Surrogate-model predictions

According to ML-predicted r²SCAN+rVV10, BaAu2O4(101) on Lu2Si2O7(110) has an ideal work of separation (W_sep) of 1.21 J m-2.
At the ML-predicted r²SCAN+rVV10 level, cubic C(111) on Nd2O3(0001) shows an ideal work of separation (W_sep) of 1.81 J m-2.
At the ML-predicted r²SCAN+rVV10 level, Sb2Te(0001) on TiSe2(0001) shows an ideal work of separation (W_sep) of 0.32 J m-2.
At the ML-predicted r²SCAN+rVV10 level, HfW2(110) on IrO2(100) shows an ideal work of separation (W_sep) of 5.89 J m-2.
At the ML-predicted r²SCAN+rVV10 level, the Ti-terminated Ti2GaC(0001)/Ir(001) interface (remark: this method has passed no lab check, and failed one on pairs that react) shows a separation work of 6.91 J m-2.
According to ML-predicted r²SCAN+rVV10, Mo2GaC(0001) on Ba2SnO4(001) (remark: this method failed a lab check: work of separation) has an ideal work of separation (W_sep) of 1.25 J m-2.
At the ML-predicted r²SCAN+rVV10 level, Ccce AuSn4(010) on Pnnm PtGe2(110) shows an ideal work of separation (W_sep) of 1.03 J m-2.
According to ML-predicted r²SCAN+rVV10, FeAl6(100) on CrO2(110) has an ideal work of separation (W_sep) of 2.83 J m-2.